A fitted model's guesses:

Calculations on a film of crystalline NbAlN₂ on a-HfO₂ with ML-r²SCAN (remark: a learned potential made the glass) yield a work of separation W_sep without relaxation of 2.9 J m⁻².
Calculations on the (221) surface of Tl₈Fe₈Cl₃F₂₁ in #65 with ML-r2SCAN+U yield an E_vac − E_VBM of 4.3 eV.
Calculations on a-SiO₂/(Sn,Pb)O_x/a-HfO₂ (Sn:Pb = 75:25 in the interlayer) with ML-r²SCAN (remark: a learned potential made the glass; this method failed a lab check; the HfO2 is largely crystalline) yield a Vth change of -0.28 V.
Calculations on ScIrW₂S₁₁ in #2 with ML-r2SCAN+rVV10 yield a hole effective mass of 2.6 mₑ.
Calculations on a-TiGeAlOx (Ti:Ge:Al = 63:20:17) with ML-r2SCAN+rVV10 (remark: a learned potential made the glass) yield an energy of formation from the elements of -3.0 eV atom⁻¹.
Calculations on a-SnZnHfOx (Sn:Zn:Hf = 63:26:11) with ML-r²SCAN (remark: a learned potential made the glass) yield a zero-frequency dielectric constant of 15.
With ML-r2SCAN+rVV10 with HSE06 band edges, we obtain for a fcc copper(111)/rhombohedral bismuth selenide (0001) stack (remark: this method failed a lab check) a Schottky barrier Φ_n of -0.9 eV.
With ML-r2SCAN+rVV10 with HSE06 band edges, we obtain for monolayer HfSe2 on VTe2 (remark: this method failed a lab check) a Schottky barrier Φ_n of 0.3 eV.